Neural-network predictions for real and hypothetical materials (not calculations):

formula & symmetry & case & functional & remark & result \\
\hline
BiGeWO6 & P-31c & - & ML-HSE06 & - & estimated band-gap energy 1.32 eV \\
K3Np3Se4S2 & Pnnm & - & ML-HSE06 & - & electronic dielectric constant 5.62 \\
AlCu$_2$BSe$_4$ & I$\bar{4}$, no. 82 & Mg-for-Cu substitution, in the growth that favours it most & ML-r2SCAN with HSE06 band edges & further charges may be stable & midgap formation energy 1.63 eV \\
Pt$_2$MgYLa$_2$ & Cm, no. 8 & - & ML-r2SCAN & - & ħω_p 2.54 eV \\
Tb2BC & Pca21 & (100) surface & ML-r2SCAN+rVV10 & - & work function 3.30 eV \\
largely disordered Ni$_3$Sr gate electrode on a-HfSiO$_4$ & - & - & ML-r2SCAN & a learned potential made the glass & unrelaxed work of separation 2.28 J/m2 \\
Ni$_5$FeGe$_3$ & P6$_3$/mcm, no. 193 & - & ML-r2SCAN & - & modulus of rigidity 43.4 GPa \\
C22H24CoN4O8 & P-1 & - & ML-r2SCAN+rVV10 & - & conduction-band effective mass 8.9 m_0 \\
InPt & P6/mmm, no. 191 & interchange of one In atom and one Pt atom, charge: 0 & ML-r2SCAN & - & antisite pair formation energy (nearby sites) 2.41 eV \\
WTeO$_6$(1 1 1) surface & Pn$\bar{3}$, no. 201 & - & ML-RPBE & - & RPBE E$_{ad}$(CO) -0.84 eV \\
Nb$_2$CS$_2$–phosphorene monolayer interface & - & - & ML-r2SCAN+rVV10 with HSE06 band edges & this method failed a lab check & barrier height Φ$_{Bn}$ 1.31 eV \\
IrNa$_4$O$_4$ & I4/m, no. 87 & - & ML-r2SCAN and HSE06 & - & electronic dielectric constant 3.41 \\
In$_{0.5625}$Al$_{0.0625}$Ga$_{0.375}$As/GaSb heterostructure grown on InP(001) & - & - & ML-HSE06 + spin-orbit coupling & this method failed a lab check & valence band discontinuity ΔE$_v$ (positive if higher in the first layer) -0.86 eV \\
Pa$_3$C$_2$As(1 0 $\bar{2}$) surface & C2/m, no. 12 & - & ML-r2SCAN+rVV10 & - & work function 2.90 eV \\
AgPd$_4$Fe(0 0 1) surface & Pmmm, no. 47 & - & ML-r2SCAN & - & work function 4.59 eV \\
BL Sc$_2$S$_3$ & - & - & ML-r2SCAN+rVV10 & this method failed a lab check & W$_{sep}$ 0.299 J/m2 \\